Estimates, from a fitted model

As2Pb2O7 -> ML-estimated hardness: 2.69 GPa
NbMo2 | ML-estimated hardness | 539 HV
fwiw the ML-estimated Knoop hardness of CaCoSi2B4C4 is 19.7 GPa
Typical value at room temperature, ML-estimated Vickers hardness H_V of tetragonal Tl4AlTe3 (No. 140): 1.11 gigapascals
Importantly, the ML-estimated hardness of Er2FeSe4 is 2.91 GPa.